Estimates, from a fitted model

Each compound, then its ML-estimated bulk modulus [GPa]
BiSbO3.8S0.2 is 52
NaPrS1.6O0.4 is 51
Nd2Sn1.8Te0.2O7 is 180
Os2KAs2 is 55
Pd6Pb13Na2 is 64
HPbF2 [P21/c] is 34
Sr2Li2H4Si4O13 is 62
Re3As is 290